{"compound": "La₁₂Zr₉CrIn₃O₄₂", "space_group": "P1", "system": "Ni at the In position (NiIn), in the growth that favours it most", "method": "ML-r2SCAN with HSE06 band edges", "remark": "further charges may be stable", "formation energy with the Fermi level at midgap [eV]": -0.1}
{"compound": "C₄H₅DyN₂O₇S", "space_group": "P2₁/c", "system": "I at the O position (IO), in the growth that favours it most", "method": "ML-r2SCAN with HSE06 band edges", "remark": "further charges may be stable", "formation energy with the Fermi level at midgap [eV]": 3.0}
{"compound": "ordered Mg₀.₇₅Hg₀.₂₅Te", "space_group": "P-43m", "system": "Li at the Hg position (LiHg), in the growth that favours it most", "method": "ML-r2SCAN+rVV10 with HSE06 band edges", "remark": "further charges may be stable", "formation energy with the Fermi level at midgap [eV]": 0.4}
{"compound": "ZnBe₄PoTe₄", "space_group": "R3m", "system": "interstitial C atom (Cᵢ)", "method": "an ML model of the study of a defect (r2SCAN+rVV10, against HSE06's band edges)", "remark": "further charges may be stable", "mid-gap defect formation energy in the most favourable chemical-potential limit [eV]": 3.9}